NiAl(110)–TiAl-terminated antiperovskite-structured Ti3AlC(111) interface; ML-r2SCAN+rVV10 (remark: this method failed a lab check); work of separation 4.0 J/m²
Y(0001)–N-terminated ε-Fe2N-structured Ta2N(0001) interface; ML-r2SCAN+rVV10 (remark: this method failed a lab check); work of separation 4.0 J/m²